Estimates, from a fitted model

ML-estimated band gap [electron volts]
BaZr$_{0.78}$Sn$_{0.22}$O$_3$ 4.7
CeTl$_2$P$_2$O$_7$ 2.9
TaAsO$_4$ 3.6
Ba$_2$PC$_4$ 2.4
MgDyOF$_3$ 8.4
tetragonal La$_4$InBiS$_9$ (P4$_1$2$_1$2) 1.8
Na$_6$FeSb$_3$ 0.63
Li$_{2}$MoO$_{6}$Ti 3.2
AgSc0.5Y0.5SiS4 (P21/c) 2.5
TeCl2 2.3
NaSr$_2$I$_{0.95}$Br$_{0.05}$O$_6$ 3.3
MgTi1.95Co0.05P2O10 3.0
Ce0.2Gd0.8S1.8 1.7
In0.4Se2Sn0.6Tl0.8 1.3
Na6PS5Br 3.3
GaP$_{0.27}$Sb$_{0.73}$ 1.0